Within ML-DFT-r2SCAN, the (114) face of tetragonal Cu₃LaNi₁₂ (P4/mmm) is found to have an E_surf of 1.7 J/m².

Within ML-DFT-r2SCAN, amorphous Fe69Zn20Nb11 oxide (remark: a learned potential made the glass) is found to have an εs of 17.

In0.4375Ga0.5625P/AlP on GaAs(001) was studied in ML-HSE06 with spin–orbit coupling (remark: this method failed a lab check), where its valence band offset Ev(In₀.₄₃₇₅Ga₀.₅₆₂₅P) − Ev(AlP) equals 0.4 eV.

Within ML-DFT-r2SCAN, trigonal CrIrO₆Sc (P312) is found to have a formation energy per atom of -2.1 eV per atom.

Within ML-PBEsol with spin–orbit coupling, cubic Ca₃Ni₄Si₄ (I4̄3m) is found to have a bulk resistivity at room temperature of 45 μΩ-cm.

A neutral indium vacancy (VIn) in hexagonal InLaPt (P6̄2m) (In-rich) was studied in ML-DFT-r2SCAN, where its E_form equals 1.9 eV.

Within ML-DFT-r2SCAN, monoclinic Ag₉BaPd₃ (C2/m) is found to have a modulus of rigidity (G) of 29 GPa.

trigonal HfO₆SrTe (P3̄1c) was studied in ML-DFT-r2SCAN, where its CBM effective mass equals 0.7 m_e.

orthorhombic HfMo₂N₄ (Pnnm) was studied in ML-DFT-r2SCAN, where its predicted E_gap equals 0.0 eV.

Within ML-DFT-r2SCAN, orthorhombic CrInMnSe₄ (Imma) is found to have a bulk modulus of 66 GPa.

Within ML-r2SCAN with hybrid band edges, a film of a-AlPrO₃ on GaN (remark: a learned potential made the glass; this method failed a lab check; 4f levels left out) is found to have a conduction band offset Ec(AlPrO₃) − Ec(GaN) of 2.0 eV.

The (-111) surface of C10H16N6S (P-1) (from the bulk band edges) was studied in ML-DFT-HSE06, where its IP equals 5.9 eV.